Approximate values from a learned model for possibly hypothetical materials (not calculations).

| Compound | Symmetry | Case | Functional | Result |
|---|---|---|---|---|
| Mg2SbSe3I | I-42m | - | ML-r²SCAN+rVV10 | net magnetic moment 0.000 μB per atom |
| triclinic C16H15NO2 | P-1, no. 2 | - | ML-r²SCAN+rVV10 | density 1.38 g/cm³ |
| tetragonal RhSn2 | I4/mcm, no. 140 | - | ML-r2SCAN | mean interband ε2 from 800 to 2500 nm 31.8 |
| tetragonal PaBO4 | I41/amd, no. 141 | - | ML-r²SCAN shifted to the HSE06 gap | Abbe number 26.9 |
| Mg2Ag4Bi2Pt15 | P4/mmm | - | ML-r2SCAN | reflectance (450 nm) 61.6 % |
| LaY3Ge2Ir2F3 | C2/m | - | ML-r2SCAN | colour CIELAB (L*) 67.0 |
| hexagonal Y3Fe3Ga2P | P-62m, no. 189 | - | ML-r2SCAN | unscreened plasma energy of free electrons 1.99 eV |
| tetragonal La2Pd3ZnTe4 | P-4m2, no. 115 | - | ML-r2SCAN | interband ε2 (2 eV) 13.9 |
| Bi2Ir2S7 | Fd-3m | - | ML-r2SCAN | reflectance (450 nm) 42.3 % |
| cubic K2TiGe2O5 | I213, no. 199 | at 300 K | ML-r2SCAN | median speed (heat carriers) 2.29 km/s |
| monoclinic MoSb2S | C2/m, no. 12 | - | ML-r2SCAN | permittivity at 633 nm (ε1) 15.0 |
| monoclinic Sr2Rh2P | C2/c, no. 15 | - | ML-r2SCAN | permittivity at 633 nm (ε1) 1.8 |